Values estimated by a neural network for known or invented materials:

[ML-DFT (PBEsol)] Ti3Mn4B8 [#105]: B_0 = 267 GPa
[ML-r2SCAN meta-GGA] Cu5P [#4]: plasma frequency = 4.0 eV